compound & symmetry & case & theory & remark & electron affinity χ [eV] \\
\hline
(010) LaYCa3O6 surface & P21/c, monoclinic & from the bulk band edges & ML-DFT-HSE06 & - & -0.3 \\
(11-1) CrYLaO6 surface & C2, monoclinic & from the bulk band edges & ML-DFT-r2SCAN & - & 4.9 \\
Mg11V6O26 & P-1 & (001) surface, from the bulk band edges & ML-DFT-HSE06 & - & 3.4 \\
(001) BaCs2P2O7 surface & P21/c, monoclinic & from the bulk band edges & ML-DFT-r2SCAN & - & -0.3 \\
(100) Pt2BaS4 surface & P21/m, monoclinic & from the bulk band edges & ML-r2SCAN+rVV10 & - & 3.5 \\
Nb3FeO7 & P21 & (100) surface, from the bulk band edges & ML-r2SCAN+U & - & 3.7 \\
(010) CaHg2Te3 surface & Cmc21, orthorhombic & from the bulk band edges & ML-r2SCAN+rVV10 & - & 4.6 \\
(10-10) InBiO3 surface & P63/mmc, hexagonal & from the bulk band edges & ML-DFT-r2SCAN & - & 3.3 \\
(011) GaBi5GeSi5O21 surface & P21/c, monoclinic & from the bulk band edges & ML-DFT-HSE06 & - & 2.4 \\
(10-3) BaO2H2 surface & P21/c, monoclinic & from the bulk band edges & ML-DFT-HSE06 & - & -0.3 \\
VS & P63/mmc & (11-21) surface, from the bulk band edges & ML-DFT-HSE06 & - & 2.8 \\
(001) Tb2La2S3N2 surface & Cmm2, orthorhombic & from the bulk band edges & ML-DFT-r2SCAN & 4f levels left out & 3.2 \\
(11-1) ScO2 surface & C2/m, monoclinic & from the bulk band edges & ML-DFT-r2SCAN & - & 2.2 \\
NiNb2O6 & P42/mnm & (001) surface, from the bulk band edges & ML-DFT-HSE06 & - & 3.3 \\
(011) Ba2GeS4 surface & P21/m, monoclinic & from the bulk band edges & ML-DFT-HSE06 & - & 1.7 \\
(11-1) In2CuAgTe2S2 surface & C2, monoclinic & from the bulk band edges & ML-DFT-HSE06 & - & 4.7 \\
SnS2 & P-3m1 & (10-10) surface, from the bulk band edges & ML-DFT-HSE06 & - & 5.1 \\
(001) MnOHCl surface & Pnma, orthorhombic & from the bulk band edges & ML-DFT-HSE06 & - & 1.9 \\
(010) Cu2LuDyO4 surface & Cmcm, orthorhombic & from the bulk band edges & ML-r2SCAN+U & 4f levels left out & 2.8 \\
(01-1) PbSnMgCeSr2O9 surface & P-1, triclinic & from the bulk band edges & ML-DFT-r2SCAN & - & 4.1 \\
(011) PtCrV2Li2O10 surface & P-1, triclinic & from the bulk band edges & ML-DFT-HSE06 & - & 6.0 \\
(111) Cu2UO4 surface & C2/c, monoclinic & from the bulk band edges & ML-DFT-HSE06 & - & 4.0 \\
(010) In4CaSe7 surface & Pmn21, orthorhombic & from the bulk band edges & ML-DFT-HSE06 & - & 4.2 \\
(010) TcTiMn2O6 surface & Pc, monoclinic & from the bulk band edges & ML-r2SCAN+U & - & 3.8 \\
(100) AlGa2SbO6 surface & C2/c, monoclinic & from the bulk band edges & ML-DFT-HSE06 & - & 2.7 \\
(001) Ag4As2S7 surface & C2/c, monoclinic & from the bulk band edges & ML-DFT-r2SCAN & - & 4.5 \\
(001) Ra4As2O surface & I4/mmm, tetragonal & from the bulk band edges & ML-DFT-HSE06 & - & 2.0 \\
(001) BeSrSe2 surface & I-42d, tetragonal & from the bulk band edges & ML-DFT-HSE06 & - & 2.7 \\
(10-11) Er2O2S surface & P-3m1, trigonal & from the bulk band edges & ML-DFT-HSE06 & 4f levels left out & 2.1 \\
(11-20) VSe surface & P63/mmc, hexagonal & from the bulk band edges & ML-DFT-HSE06 & - & 3.1 \\
(010) Be4TeSe3 surface & Pmm2, orthorhombic & from the bulk band edges & ML-r2SCAN+rVV10 & - & 3.2 \\
(100) ZnBe2MgTe4 surface & P21, monoclinic & from the bulk band edges & ML-r2SCAN+rVV10 & - & 3.1 \\